Learned estimates of DFT results for possibly hypothetical materials:

orthorhombic Al17 Cu7 Dy7 Ni9 Th1 (space group No. 19) was studied in ML-r2SCAN meta-GGA, where its room-temperature resistivity equals 41 μΩ·cm.